Machine-learning estimates, not calculations

Compound & Functional & Remark & W$_{sep}$ [J/m²] \\
\hline
hexagonal Ta$_3$AlC$_2$ (0001)/cubic Pd$_3$Sn (100) junction & estimated r2SCAN+rVV10 & - & 4.89 \\
Mg (0001) bonded to Sr-terminated SrZrO$_3$ (010) & estimated r2SCAN+rVV10 & this method failed a lab check: a work of adhesion's change between two substrates & 0.74 \\
orthorhombic SrGd$_2$O$_4$ (001)/cubic KTaO$_3$ (110) junction & estimated r2SCAN+rVV10 & - & 1.49 \\
Fm-3m ScS(100) on Pbcn W2C(111) & estimated r2SCAN+rVV10 & - & 2.49 \\
monoclinic Nb$_6$C$_5$ (021)/orthorhombic YGe (010) junction & estimated r2SCAN+rVV10 & - & 2.46 \\
B2 TbMg (110)/hexagonal Ti$_5$Si$_3$ (10$\bar{1}$0) junction & estimated r2SCAN+rVV10 & - & 2.77 \\
monoclinic Y$_2$MoO$_6$ (100)/kesterite Cu$_2$ZnSnS$_4$ (100) junction & estimated r2SCAN+rVV10 & - & 1.41 \\
hexagonal Ni$_3$N (11$\bar{2}$1)/β′-TaRu (101) junction & estimated r2SCAN+rVV10 & - & 4.75 \\
cubic VN (100)/orthorhombic AuSn$_4$ (010) junction & estimated r2SCAN+rVV10 & - & 0.78 \\
orthorhombic BaCl$_2$ (001)/hexagonal BeO (0001)A junction & estimated r2SCAN+rVV10 & - & 0.63 \\
tetragonal Ba$_2$PbO$_4$ (112)/orthorhombic K$_2$S$_3$ (110) junction & estimated r2SCAN+rVV10 & - & 0.68 \\
hexagonal Ti$_2$GaC (0001)/orthorhombic perovskite NaMgF$_3$ (001) junction & estimated r2SCAN+rVV10 & this method failed a lab check: work of separation & 1.23 \\